Estimates, from a fitted model

compound | ML-estimated band gap [electronvolts]
Cd3Sb6PbSe13, 0.93
CsHf0.95W1.05O6, 3.61
KSnAsSe5, 1.60
K2Ba2C3O9, 6.09
K2La2Al3O10, 5.04
LaCuMgS3, 2.42
Ag2Ga2GeS6, 2.73
TaCoO3, 2.68
BaO7Si2P, 7.60
AgSb0.9Bi0.1H4O5Sn, 2.93
Ce2Sc2ZnO8, 3.08
Ba0.8Ca0.2Cd2As2, 0.63
NaPrO2, 4.55
trigonal ScCuNi0.2Mn1.8Se6 (P-31c), 0.59
Ho1.8Tm0.2O3, 5.44
Hg3Te2O6, 2.88